Estimates, from a fitted model

compound | ML-estimated bandgap [eV]
Sn0.29Te0.35Pb0.71Se0.65 | 0.10
KTlBr4 | 2.48
Tl2SbGaTe4 | 0.58
CaLu3TeP3O16 | 5.14
B3BiAlSn2 | 0.71
CsInO2 | 3.49
orthorhombic SrLi2Nb0.3Ta1.7O7 (Cmcm) | 3.76
orthorhombic Bi2Ga2.8Tb1.2O9 (Pbam) | 2.76
Ga0.03TePb0.97 | 0.34
Sr1.9Ba0.1ScSbO6 | 3.77
Fe5O7F | 2.21
Ga2PtI8 | 1.83
CsRb3Tm2O5 | 4.11
Sr2B1.98Ni0.02O5 | 5.13
CuBiP2S6 | 1.48
Al0.05Ga0.95Sb | 0.78